Q: What does ML-r²SCAN with HSE06 band edges give for Al replacing Mg (Al_Mg) in Mg2CdZnS4 (I-42m) (in the growth regime where the defect forms most readily) (remark: further charges may be stable)?
A: The defect formation energy at mid-gap is -0.6 eV.

Task: estimate the ML-r2SCAN meta-GGA result for Mg7Ge4 (C2/m).
Answer: rigidity modulus 32 GPa

Q: What does ML-r2SCAN meta-GGA give for the (201) surface of CrP2S7 (C2)?
A: The energy of fluorine adsorption with the regularized-restored SCAN (r²SCAN) functional is 0.4 eV.

Task: estimate the ML-HSE06+SOC result for the interface of GaAs0.3125Sb0.6875 with In0.3125Ga0.6875P, pseudomorphic on GaAs(001) (remark: this method failed a lab check).
Answer: valence-band edge of GaAs0.3125Sb0.6875 above that of In0.3125Ga0.6875P 1.3 eV